Estimates, from a fitted model

The reference value for the ML-estimated total thermal conductivity of FePTeS2 is 0.108 W/(cm K).